# ML estimates for materials that may not exist

Q: What does ML-r²SCAN, quasi-harmonic to first order give for K2TiTe3O12 (#166)?
A: The r2SCAN-calculated average linear thermal expansivity at T = 300 K is 8.4 ppm/K.

Q: What does ML-r²SCAN give for Ti4AlC3 (titanium aluminum carbide) (#194)?
A: The average linear thermal expansion coefficient at 300 K is 6.4 ppm/K.